Estimates for ideal, clean interfaces

ML-predicted r2SCAN+rVV10 predicts that Ni(001) on Si-ended Ti3SiC2(0001) (312 MAX structure) (remark: this method has passed no lab check, and failed one on pairs that react) has an ideal work of separation of 5.14 J m-2. ML-predicted r2SCAN+rVV10 gives P42/n Hf3Ge(100) on I-4 Cu2ZnSnS4(001) (remark: this method failed a lab check: work of separation) an ideal work of separation of 3.59 J m-2. ML-predicted r2SCAN+rVV10 gives a lanthanum monosulfide (100)/chromium aluminum carbide (0001) stack an ideal work of separation of 2.11 J m-2. ML-predicted r2SCAN+rVV10 predicts that the Al-terminated vanadium aluminum carbide (0001) (211 MAX type)–lithium(110) interface (remark: this method has passed no lab check, and failed one on pairs that react) has an ideal work of separation of 1.82 J m-2. ML-predicted r2SCAN+rVV10 gives an InGaO₃(0001)/cubic gallium nitride (110) stack an ideal work of separation of 2.02 J m-2. ML-predicted r2SCAN+rVV10 gives a zinc(0001)/magnesium telluride (101̄0) stack (remark: this method failed a lab check: work of separation) an ideal work of separation of 0.63 J m-2. ML-predicted r2SCAN+rVV10 gives a dirhodium phosphide (110)/silver metasilicate (001) stack (remark: this method failed a lab check: work of separation) an ideal work of separation of 1.88 J m-2. ML-predicted r2SCAN+rVV10 predicts that Fm-3m NiSi2(110) on P21/c Bi2O3(10-1) (remark: this method failed a lab check: work of separation) has an ideal work of separation of 0.61 J m-2. ML-predicted r2SCAN+rVV10 predicts that a titanium(0001)/rhombohedral germanium telluride (112̄0) stack (remark: this method failed a lab check: work of separation) has an ideal work of separation of 2.75 J m-2. ML-predicted r2SCAN+rVV10 predicts that a cesium(100)/gold(I) iodide (001) stack (remark: this method failed a lab check: work of separation) has an ideal work of separation of 0.66 J m-2. ML-predicted r2SCAN+rVV10 predicts that Pnma Cr3C2(001) on I4/mcm W2B(001) has an ideal work of separation of 6.48 J m-2. ML-predicted r2SCAN+rVV10 predicts that a copper(100)/Sr₃SnO(110) stack has an ideal work of separation of 1.17 J m-2. ML-predicted r2SCAN+rVV10 gives F-43m InP(111)A on Fddd RuAl2(001) an ideal work of separation of 1.78 J m-2. ML-predicted r2SCAN+rVV10 gives the barium oxide (110) (rock salt type)–ruthenium aluminide (110) interface (remark: this method failed a lab check: a work of adhesion's change between two substrates) an ideal work of separation of 1.25 J m-2. ML-predicted r2SCAN+rVV10 gives a sodium(100)/magnesium iodide (0001) stack (remark: this method failed a lab check: work of separation) an ideal work of separation of 0.17 J m-2. ML-predicted r2SCAN+rVV10 predicts that an yttrium orthoaluminate (001)/calcium titanate (001) stack has an ideal work of separation of 3.37 J m-2. ML-predicted r2SCAN+rVV10 gives a TaNi₃(001)/strontium oxide (100) stack (remark: this method failed a lab check: work of separation) an ideal work of separation of 1 J m-2. ML-predicted r2SCAN+rVV10 gives a palladium diantimonide (100)/nickel oxide (100) stack (remark: this method failed a lab check: work of separation) an ideal work of separation of 0.93 J m-2. ML-predicted r2SCAN+rVV10 gives a TiAlN₂(001) [rock salt (100)]/LiTl(100) stack an ideal work of separation of 1.32 J m-2. ML-predicted r2SCAN+rVV10 gives an Y₂BiO₂(001)/TaMoN(001) stack an ideal work of separation of 1.72 J m-2. ML-predicted r2SCAN+rVV10 gives a Nb₃S₄(112̄0)/indium(001) stack an ideal work of separation of 0.87 J m-2. ML-predicted r2SCAN+rVV10 predicts that an indium phosphide (110)/aluminum arsenide (110) stack has an ideal work of separation of 1.91 J m-2. ML-predicted r2SCAN+rVV10 gives a nickel nitride (101̄1)/FeAl₆(100) stack an ideal work of separation of 4.44 J m-2. ML-predicted r2SCAN+rVV10 gives Pnma NiGe(101) on C2/m Ni3Sn4(100) an ideal work of separation of 2.9 J m-2. ML-predicted r2SCAN+rVV10 predicts that an yttrium orthovanadate (100)/calcium sulfate (001) stack has an ideal work of separation of 0.52 J m-2. ML-predicted r2SCAN+rVV10 gives Fd-3m LiZn(110) on Fm-3m Pt(100) an ideal work of separation of 4.3 J m-2. ML-predicted r2SCAN+rVV10 gives Fm-3m Ni(100) on C2/m Nb6C5(11-1) an ideal work of separation of 3.58 J m-2. ML-predicted r2SCAN+rVV10 predicts that a titanium monoboride (101)/palladium(111) stack has an ideal work of separation of 5.08 J m-2. ML-predicted r2SCAN+rVV10 predicts that a molybdenum phosphide (101̄1)/tin(110) stack has an ideal work of separation of 2.66 J m-2. ML-predicted r2SCAN+rVV10 gives Pnnm RuP2(010) on P-3m1 Ba3MgNb2O9(0001) an ideal work of separation of 0.64 J m-2. ML-predicted r2SCAN+rVV10 gives a platinum monogermanide (011)/hexagonal niobium nitride (101̄2) stack an ideal work of separation of 3.52 J m-2. ML-predicted r2SCAN+rVV10 predicts that Fm-3m ScB12(110) on F-43m InSb(110) (remark: this method failed a lab check: work of separation) has an ideal work of separation of 1.58 J m-2.